# Estimates from a network trained on simulations

compound & symmetry & case & functional & remark & result \\
\hline
tetragonal Li2MgGeS4(110) & I-4, #82 & - & ML-r2SCAN & - & surface energy γ 0.62 J m⁻² \\
amorphous SiO2/HfO2 with an oxide layer of 75% In and 25% B & - & - & ML-r2SCAN & a learned potential made the glass; this method failed a lab check; the HfO2 is largely crystalline & ΔV_T -0.133 V \\
R-3c Ga2O3(01-12) on Pbcn MgV2O6(100) & - & - & ML-r²SCAN+rVV10 & this method failed a lab check & work of interfacial separation 1.30 J m⁻² \\
monoclinic Mg5CCl12 & C2/m, #12 & - & ML-r²SCAN+rVV10 & - & predicted energy gap 4.07 eV \\
amorphous W61Zn39 & - & - & ML-r2SCAN & a learned potential made the glass & density 14.99 g/cm3 \\
WSi2(110)/YOF(0001) contact & - & - & ML-r²SCAN+rVV10 with HSE06 band edges & this method failed a lab check & E_c − E_F at the interface 2.66 eV \\
tetragonal KBaAmO4 & I4mm, #107 & - & ML-r2SCAN & - & E_f -2.64 eV atom⁻¹ \\
orthorhombic MgWGe2(101) & Pnma, #62 & - & ML-r²SCAN+rVV10 & - & surface energy γ 1.24 J m⁻² \\
KNbO3–PbTiO3 heterointerface, strained to BaZr0.25Ti0.75O3 (001) & - & - & an ML model of a dielectric-dependent hybrid with spin–orbit coupling & this method failed a lab check & band offset VBM(KNbO3) − VBM(PbTiO3) -0.89 eV \\
triclinic NaCa2Ge3O8(OH) & P-1, #2 & V_H & ML-DD-RSH-CAM & further charges may be stable & (0/-1) charge transition level above the VBM 3.44 eV \\
orthorhombic CaTl2SnN4 & Pmn2_1, #31 & - & ML-r2SCAN & - & r2SCAN high-frequency relative permittivity 9.2 \\
trigonal ScC3Bi4 & P3, #143 & - & ML-r2SCAN & - & electron-phonon resistivity at 300 K 23.0 μΩ·cm \\